Estimates for ideal, clean interfaces

Calculations on orthorhombic RuB₂ (110) covered by cubic ScPt (110) with ML-r²SCAN+rVV10 yield an interface separation energy of 3.8 J/m2.

Calculations on cubic KMgF₃ (100) covered by cubic Laves phase YRh₂ (100) with ML-r²SCAN+rVV10 (remark: this method failed a lab check: work of separation) yield an interface separation energy of 0.91 J/m2.

With ML-r²SCAN+rVV10, we obtain for cubic ScAuSn (110) covered by cubic ScAl₃ (110) (remark: this method failed a lab check: work of separation) an interface separation energy of 2.16 J/m2.

With ML-r²SCAN+rVV10, we obtain for TaN (112̄0) (P6̄2m) covered by orthorhombic YSi (010) an interface separation energy of 2.63 J/m2.